Estimated by a model fitted to DFT

ML-predicted r²SCAN+rVV10 run on CaF2-type NiSi₂ (110) on tetragonal CoSn₂ (100) finished: work of separation = 1.29 J/m2
ML-predicted r²SCAN+rVV10 run on Fe2P-type Pd₂Si (101̄0) on hexagonal Re (0001) finished: work of separation = 3.91 J/m2
ML-predicted r²SCAN+rVV10 run on P4/mmm MnPt(110) on C2/c LaNbO4(010) (remark: this method failed a lab check: work of separation) finished: work of separation = 1.27 J/m2
ML-predicted r²SCAN+rVV10 run on cubic Yb (100) on trigonal MgO₂H₂ (0001) (remark: this method failed a lab check: work of separation) finished: work of separation = 0.44 J/m2
ML-predicted r²SCAN+rVV10 run on hexagonal Co (101̄1) on rhombohedral PdCoO₂ (0001) finished: work of separation = 4.66 J/m2
ML-predicted r²SCAN+rVV10 run on cubic SrHg (100) on tetragonal Pb₂ZrTiO₆ (110) [perovskite (100)] (remark: this method failed a lab check: work of separation) finished: work of separation = 2.35 J/m2
ML-predicted r²SCAN+rVV10 run on R-3m Ba3Nb2O8(01-12) on Pnma LaLuO3(001) finished: work of separation = 1.4 J/m2
ML-predicted r²SCAN+rVV10 run on orthorhombic ZnSb (100) on tetragonal BaMoO₄ (001) finished: work of separation = 0.22 J/m2
ML-predicted r²SCAN+rVV10 run on I4/mmm La2BiO2(101) on Cmcm CaAg(111) finished: work of separation = 1.56 J/m2
ML-predicted r²SCAN+rVV10 run on cubic Co₂MnSi (110) on body-centered cubic W (110) finished: work of separation = 5.17 J/m2
ML-predicted r²SCAN+rVV10 run on tetragonal BaNb₇O₉ (001) on cubic BaMoO₃ (100) finished: work of separation = 2.89 J/m2
ML-predicted r²SCAN+rVV10 run on cubic HfRu (110) on cubic K₂O (110) (remark: this method failed a lab check: work of separation) finished: work of separation = 2.01 J/m2
ML-predicted r²SCAN+rVV10 run on Mo(110) on TiSi2(111) (C54 structure) (remark: this method has passed no lab check, and failed one on pairs that react) finished: work of separation = 3.84 J/m2
ML-predicted r²SCAN+rVV10 run on Fm-3m YH2(111) on Pm-3m HoTl(110) finished: work of separation = 1.51 J/m2
ML-predicted r²SCAN+rVV10 run on P63/mmc Tb(0001) on Pnma TiSi(001) finished: work of separation = 2.99 J/m2
ML-predicted r²SCAN+rVV10 run on Pnnm NiSb2(101) on P63/mmc Co(0001) finished: work of separation = 2.23 J/m2
ML-predicted r²SCAN+rVV10 run on Fm-3m PbTe(111) on Immm CsS(010) finished: work of separation = 0.31 J/m2
ML-predicted r²SCAN+rVV10 run on orthorhombic ZrPtGe (100) on tetragonal BaMoO₄ (112) (remark: this method failed a lab check: work of separation) finished: work of separation = 2.38 J/m2
ML-predicted r²SCAN+rVV10 run on monoclinic Al₂Ge₂O₇ (111̄) on cubic ZnS (110) finished: work of separation = 0.42 J/m2
ML-predicted r²SCAN+rVV10 run on hexagonal WB₂ (101̄2) on orthorhombic PtSi (100) finished: work of separation = 3.07 J/m2
ML-predicted r²SCAN+rVV10 run on hexagonal Dy (0001) on rhombohedral NiBr₂ (0001) (remark: this method failed a lab check: work of separation) finished: work of separation = 1.12 J/m2
ML-predicted r²SCAN+rVV10 run on Pm-3m HoTl(111) on P63/mmc Ta2AlC(0001) finished: work of separation = 3.24 J/m2
ML-predicted r²SCAN+rVV10 run on cubic SrHg (100) on CsCl-type VTc (110) finished: work of separation = 2.38 J/m2
ML-predicted r²SCAN+rVV10 run on hexagonal TaB₂ (101̄1) on orthorhombic CuSe₂ (101) finished: work of separation = 1.65 J/m2